Formula & Space group & Case & Functional & Remark & Result \\
\hline
amorphous Si0.65La0.32Al0.03OxNy (N/(N+O) = 0.31) & - & - & ML-r2SCAN & a learned potential made the glass & static relative permittivity 12.6 \\
Li2Ga2Se3S & C2 & substitutional nickel on the lithium site & ML-HSE06 & further charges may be stable & (+1/0) thermodynamic transition level above the valence band edge 1.55 eV \\
Y6O5S & C2/m & - & ML-r2SCAN & - & estimated electronic band gap 0.00 eV \\
ScIr/β-Ga2O3 (-201) interface & - & - & ML-r2SCAN with HSE06 band edges & this method failed a lab check & barrier height Φ_Bn -0.26 eV \\
ThFe2B2 & Fddd & - & ML-r2SCAN & - & mean linear CTE at 300 K 6.3 ×10⁻⁶ K⁻¹ \\
C16H16ClN3O4 & P-1 & - & ML-r2SCAN+rVV10 & - & E_f -0.21 eV atom⁻¹ \\
Sc8TaTi9B36(10-11) surface & R-3m & - & ML-r2SCAN & - & surface energy 3.37 J/m^2 \\
ScAl4 & P4/mcc & - & ML-r2SCAN+rVV10 & - & Drude plasma energy ħΩ_p 4.86 eV \\
Al2In2Mo3S3Br11 & Cmce & - & ML-HSE06 & - & estimated electronic band gap 2.40 eV \\
SrGaAlTe4 & P4/nbm & tellurium monovacancy & ML-HSE06 & further charges may be stable & (+1/0) thermodynamic transition level above the valence band edge 0.88 eV \\
SiAs4Se4 & P-3m1 & - & ML-r2SCAN & - & Drude plasma energy ħΩ_p 0.83 eV \\
amorphous Se43Ge36Ga13Sb8 & - & - & ML-r2SCAN+D3 & a learned potential made the glass & E_form -0.18 eV atom⁻¹ \\
Lu14V4Ni26Ge28Pd7 & Amm2 & - & ML-r2SCAN & - & E_f -0.65 eV atom⁻¹ \\
ZnGa2Te3Se & P1 & - & ML-HSE06 & - & high-frequency relative permittivity 8.1 \\
Ga3Mo2S7 & P-6 & Cl on S's site, in the growth that favours it most & ML-r2SCAN with HSE06 band edges & further charges may be stable & formation energy (E_F = E_g/2) 0.98 eV \\
LaBi7In8O24 & P1 & - & ML-HSE06 & - & high-frequency relative permittivity 4.98 \\